Estimated by a model fitted to DFT

[ML-estimated HSE06] monoclinic ZrO2, aluminum–manganese defect pair (Al_Zr–Mn_i) (remark: shallow levels aren't counted): E_CBM - E(+3/+2) = 3.62 eV
[surrogate HSE06] 3C-SiC (F-43m, No. 216), bismuth–hydrogen defect pair (Bi_Si–H_i) (remark: shallow levels aren't counted): E_CBM - E(+2/0) = 1.06 eV